All values below are estimates from a machine-learned model of what the named method would give, not calculations or measurements. Some random noise has been added.

Here the pair binding energy for the Bi_O substitutional defect adjacent to an extra Al atom between lattice sites in α-quartz SiO2 (remark: all defects neutral) is given by estimated HSE06 as 3.7 eV.
Q: What is the estimated HSE06 association energy (energy released on pairing, with all species neutral) for the nearest-neighbour configuration of a single Y atom replacing W and C at a site normally held by S in monolayer WS2? A: 0.77 eV.
With estimated r2SCAN, the impurity-modified work of separation for the Ti(0001)/LaScO3(010) (orthorhombic perovskite structure) stack with 7.1 N atoms per square nanometre between the layers (remark: not checked against measurements) is about 2.4 J/m².
Here the binding energy (separated minus paired, all defects neutral) for C on the Ge sublattice next to substitutional Se on the Si site in SiGe is given by estimated HSE06 as 1.05 eV.
For Na on the Ga sublattice directly beside the Al_Ga substitutional defect in zinc-blende GaP, we find the estimated HSE06 defect binding energy (pair and separate parts all uncharged, positive means bound) to be 0.74 eV.
[estimated HSE06] The binding energy (separated minus paired, all defects neutral) for a complex of Bi occupying one P site and one Cl atom in place of a host P atom at nearest-neighbour separation in InP is about 0.27 eV.
The value we adopt for the estimated r2SCAN interfacial segregation energy of the Sc interstitial at the boundary between Si(111) and a film of ScNi2Ga (remark: an idealized interface) is about -2.7 eV.
Applied to a pair of adjacent defects in BAs (F-43m) comprising a single Bi atom replacing As and the F-on-As substitution, estimated HSE06 gives the association energy (energy released on pairing, with all species neutral) as 0.2 eV.
Our estimated r2SCAN+rVV10 estimate of the work of separation for Sc(0001) on TaN-ended Ta2N(11-21) (ε-Fe2N structure) with P at a coverage of 1/4 ML between them (remark: this method has passed no lab check, and failed one on pairs that react) is about 3.57 J/m2.
If estimated HSE06 is used for a pair of adjacent defects in α-Al2O3 comprising the Mo interstitial and an extra Cu atom between lattice sites, the resulting pair binding strength (energy by which the neutral pair lies below its separate neutral constituents) is 0.0 eV.
Applied to zinc-blende GaP with interstitial Na sitting right next to a single Pd atom replacing Ga, estimated HSE06 gives the binding energy (drop in energy from two distant neutral defects to one neutral pair) as about 0.8 eV.
According to estimated HSE06, the pair binding strength (energy by which the neutral pair lies below its separate neutral constituents) for the first-neighbour pair formed by the Pd_Ge substitutional defect and one H atom in an interstitial position in SiGe equals 2.0 eV.
The short answer is that the estimated HSE06 pairwise binding energy for Ag at a site normally held by Ge and a single C atom replacing Ge in adjacent positions in the SiGe lattice (remark: all defects neutral) is about 0.0 eV.
For W on the Ge sublattice as a nearest neighbour of the Au-on-Ge substitution in SiGe (remark: all defects neutral), estimated HSE06 gives the binding energy as 0.9 eV.
What does estimated HSE06 give for the neutral complex binding energy of the 1NN complex of a single N atom replacing C with the Cl interstitial in SiC (P63mc)? 3.04 eV.
The value we adopt for the estimated r2SCAN dopant segregation energy of Bi substituting for Si at the boundary between Si(001) and a film of amorphous Zr0.7La0.3O1.85 (remark: an idealized interface; a learned potential made the glass) is -0.5 eV.
The segregation energy (dopant energy at the best interface site minus that inside the semiconductor) that estimated r2SCAN assigns to substitutional Te at the plane of contact between LaSn3 (relaxed from COD 5910073) and Si(110) (remark: an idealized interface) is about -2.74 eV.
When WS2 (P63/mmc) with Nb at a site normally held by W sitting right next to one Nb atom in an interstitial position is treated with estimated HSE06, the pair stabilization energy (energy saved by combining two neutral defects into a neutral complex) is 1.9 eV.
